ordered Hf$_{0.5}$Ti$_{0.5}$As (#187)
functional: ML-DFT (r2SCAN)
cohesive energy: 5.29 eV/atom

WTa$_2$S$_6$ (#162)
functional: ML-DFT (r2SCAN)
cohesive energy: 5.68 eV/atom

Sc$_3$Ti$_6$Ag$_3$Bi$_6$O$_7$ (#13)
functional: ML-DFT (r2SCAN)
cohesive energy: 5.10 eV/atom

Tl$_3$Nb$_2$Cl$_9$ (#194)
functional: ML-r2SCAN+rVV10
cohesive energy: 3.80 eV/atom

PdSnSe4 (R-3m)
functional: ML-r2SCAN+rVV10
cohesive energy: 3.50 eV/atom

BaPtTeO6 (P312)
functional: ML-DFT (r2SCAN)
cohesive energy: 4.54 eV/atom

La$_6$GaSi$_2$ (#71)
functional: ML-DFT (r2SCAN)
cohesive energy: 4.53 eV/atom

HgAlGaO4 (Imma)
functional: ML-DFT (r2SCAN)
cohesive energy: 4.60 eV/atom

Zn3Cu8PtI14Cl4 (P-1)
functional: ML-r2SCAN+rVV10
cohesive energy: 2.73 eV/atom

KMgClF$_2$ (#123)
functional: ML-r2SCAN+rVV10
cohesive energy: 4.30 eV/atom

RePt2 (Pnma)
functional: ML-DFT (r2SCAN)
cohesive energy: 6.52 eV/atom

NaLiScInAs8 (C2/m)
functional: ML-r2SCAN+rVV10
cohesive energy: 3.31 eV/atom